Estimated by a model fitted to DFT

rutile SnO2, substitutional Al on the Sn sublattice next to Sr substituting for Sn by surrogate HSE06 (remark: shallow levels aren't counted) => thermodynamic charge transition level (-1/-2) from the valence band 1.55 eV
theta-Al2O3, Mg substituting for Al next to a K interstitial by estimated HSE06 => complex binding energy for total charge 0 0.8 eV
SiGe (space group F-43m), diffusing Cr interstitials [0], ordered zinc-blende by estimated r2SCAN => migration enthalpy 0.81 eV
h-BN (space group P63/mmc), first-neighbour pair formed by Ti occupying one B site and N on the B sublattice by ML-predicted HSE06 (remark: shallow levels aren't counted) => transition level above valence band (0/-1) 4.01 eV
beta-Ga2O3 (space group C2/m), S on the O sublattice adjacent to the Be interstitial by estimated HSE06 => binding energy when E_F lies at mid-gap -0.04 eV
zinc-blende ZnS, Sc on Zn's site next to interstitial C by ML-predicted HSE06 (remark: shallow levels aren't counted) => transition level above valence band (0/-1) 2.1 eV
α-quartz SiO2 (space group P3221), Lu atom occupying a Si site next to a P atom occupying an O site by estimated HSE06 (remark: shallow levels aren't counted) => +2/+1 thermodynamic level (from VBM) 2.31 eV
Ge (space group Fd-3m), interstitial Ag atoms, q = 0, diamond-cubic by ML-r2SCAN => long-range migration barrier 0.28 eV
La2O3 (space group P-3m1), Ta_La-V_La pair with charge -1, hexagonal by ML-estimated r2SCAN => activation energy for migration 2.14 eV
wurtzite AlN, single Al vacancy and the As-on-N substitution side by side by estimated HSE06 => binding energy associated with As_N(0) + v_Al(-3) → As_N–v_Al(-3) 1.55 eV
rutile TiO2, Co interstitial beside C at an O site by ML-HSE06 => binding energy (positive if they attract) (between neutral defects) 1.29 eV
wurtzite BeO, In_Be with a neighbouring V_Be, q = -3 by ML-estimated HSE06 => rate-limiting migration barrier 2.26 eV
rock-salt MgO, complex of substitutional Li on the Mg sublattice and N on the O site by ML-predicted HSE06 (remark: shallow levels aren't counted) => transition level above valence band (0/-1) 1.74 eV
GaSb, Cu(Ga) diffusing via V(Ga) [+1], zinc-blende by ML-predicted HSE06 => activation energy for migration 1.44 eV
4H-SiC, Sc on Si's site next to interstitial O by surrogate HSE06 => energy lowering upon pairing, Sc_Si(-1) + O_i(0) → Sc_Si–O_i(-1) 0.73 eV
zinc-blende AlAs, Zn_int in charge state +2 by surrogate r2SCAN => energy barrier for diffusion (excluding formation) 0.51 eV
fluorite CaF2, Nb replacing a Ca atom next to a Li_i interstitial by ML-predicted HSE06 => defect-pair binding energy for Nb_Ca(-1) + Li_i(+1) → Nb_Ca–Li_i(0) 1.23 eV
TaN (space group P-6m2), vacancy-assisted Mg on N sites (with V_N), WC-type by estimated r2SCAN => migration barrier 4.65 eV
rutile GeO2 (space group P42/mnm), complex of Al at a site normally held by Ge and C substituting for Ge at nearest-neighbour separation by ML-estimated HSE06 (remark: shallow levels aren't counted) => E(0/-1) − E_VBM 0.83 eV
HfO2 (space group Pca21), Fe_Hf-Ni_Hf pair by estimated HSE06 (remark: shallow levels aren't counted) => +1/0 charge-state transition energy above the VBM 0.86 eV
silicon, P on Si's site next to Pd on Si's site by estimated HSE06 (remark: shallow levels aren't counted) => transition level above valence band (0/-1) 1.01 eV
In0.5Ga0.5As, with In and Ga in alternate (001) planes (the real alloy is mostly random), O on As's site next to O on As's site by surrogate HSE06 (remark: shallow levels aren't counted) => +2/0 ionization level above the VBM 0.48 eV
zinc-blende ZnTe, Ge on interstitial sites, q = 0 by ML-estimated r2SCAN => diffusion barrier 0.56 eV
monoclinic ZrO2 (space group P21/c), nearest-neighbour pair of substitutional Ti on the Zr site and Li substituting for Zr by ML-estimated HSE06 => binding energy (positive if they attract) (Li_Zr(+1) + Ti_Zr(0) → Li_Zr–Ti_Zr(+1)) 0.31 eV